AlAs/GaAs0.5625P0.25Sb0.1875 interface, (001) orientation, at the in-plane lattice constant of GaAs by ML-HSE06 + spin-orbit coupling (remark: this method failed a lab check) -> conduction band offset Ec(GaAs0.5625P0.25Sb0.1875) − Ec(AlAs) 0.07 eV
ZnSe/Ga0.6875Al0.3125As interface, (001) orientation, at the in-plane lattice constant of GaAs by ML-HSE06 + spin-orbit coupling (remark: this method failed a lab check) -> conduction band offset Ec(Al0.3125Ga0.6875As) − Ec(ZnSe) 0.18 eV
In0.875Al0.125As0.5P0.5/GaAs0.5Sb0.5 on InP(001) by ML-HSE06 + spin-orbit coupling (remark: this method failed a lab check) -> conduction band offset Ec(GaAs0.5Sb0.5) − Ec(In0.875Al0.125As0.5P0.5) 0.23 eV
InAs/Al0.25In0.75P interface, (001) orientation, at the in-plane lattice constant of GaAs by ML-HSE06 + spin-orbit coupling (remark: this method failed a lab check) -> conduction band offset Ec(In0.75Al0.25P) − Ec(InAs) 0.83 eV
GaP/CdS0.375Se0.5Te0.125 interface, (001) orientation, at the in-plane lattice constant of In0.25Al0.75As by ML-HSE06 + spin-orbit coupling (remark: this method failed a lab check) -> conduction band offset Ec(CdS0.375Se0.5Te0.125) − Ec(GaP) -0.49 eV
Si0.15625Ge0.78125Sn0.0625/Si0.65625Ge0.34375 on In0.25Al0.75As(001) by ML-HSE06 + spin-orbit coupling (remark: this method failed a lab check) -> conduction band offset Ec(Si0.65625Ge0.34375) − Ec(Si0.15625Ge0.78125Sn0.0625) -0.42 eV
In0.0625Al0.5625Ga0.375N/In0.3125Al0.6875N on Al0.54Ga0.46N(10−10) by ML-HSE06 + spin-orbit coupling (remark: this method failed a lab check) -> conduction band offset Ec(In0.3125Al0.6875N) − Ec(In0.0625Al0.5625Ga0.375N) -0.66 eV
Ga0.6875In0.3125P/Ga0.4375In0.5625P interface, (001) orientation, at the in-plane lattice constant of GaAs by ML-HSE06 + spin-orbit coupling (remark: this method failed a lab check) -> conduction band offset Ec(In0.5625Ga0.4375P) − Ec(In0.3125Ga0.6875P) -0.15 eV
Al0.1875Ga0.8125P/GaAs on GaAs(001) by ML-HSE06 + spin-orbit coupling (remark: this method failed a lab check) -> conduction band offset Ec(GaAs) − Ec(Al0.1875Ga0.8125P) 0.01 eV
AlAs0.3125Sb0.6875/In0.25Al0.75As on InP(001) by ML-HSE06 + spin-orbit coupling (remark: this method failed a lab check) -> conduction band offset Ec(In0.25Al0.75As) − Ec(AlAs0.3125Sb0.6875) -0.11 eV
ZnSe0.125Te0.875/In0.6875Al0.3125As on InP(001) by ML-HSE06 + spin-orbit coupling (remark: this method failed a lab check) -> conduction band offset Ec(In0.6875Al0.3125As) − Ec(ZnSe0.125Te0.875) -1.01 eV
In0.3125Al0.3125Ga0.375P/In0.125Ga0.875As0.8125Sb0.1875 interface, (001) orientation, at the in-plane lattice constant of InP by ML-HSE06 + spin-orbit coupling (remark: this method failed a lab check) -> conduction band offset Ec(In0.125Ga0.875As0.8125Sb0.1875) − Ec(In0.3125Al0.3125Ga0.375P) -0.41 eV
Al0.125Ga0.875As0.375Sb0.625/Si0.625Ge0.3125Sn0.0625 interface, (110) orientation, at the in-plane lattice constant of Ge by ML-HSE06 + spin-orbit coupling (remark: this method failed a lab check) -> conduction band offset Ec(Si0.625Ge0.3125Sn0.0625) − Ec(Al0.125Ga0.875As0.375Sb0.625) -0.16 eV
Zn0.875Mg0.125S0.0625Se0.9375/GaSb0.25As0.75 interface, (110) orientation, at the in-plane lattice constant of GaAs by ML-HSE06 + spin-orbit coupling (remark: this method failed a lab check) -> conduction band offset Ec(GaAs0.75Sb0.25) − Ec(Zn0.875Mg0.125S0.0625Se0.9375) -0.01 eV
In0.1875Al0.3125Ga0.5N/Ga0.875Al0.125N interface, (0001) orientation, at the in-plane lattice constant of GaN by ML-HSE06 + spin-orbit coupling (remark: this method failed a lab check) -> conduction band offset Ec(Al0.125Ga0.875N) − Ec(In0.1875Al0.3125Ga0.5N) 0.31 eV
In0.8125Ga0.1875As/In0.375Al0.625As0.625P0.375 on In0.875Ga0.125As(001) by ML-HSE06 + spin-orbit coupling (remark: this method failed a lab check) -> conduction band offset Ec(In0.375Al0.625As0.625P0.375) − Ec(In0.8125Ga0.1875As) 0.90 eV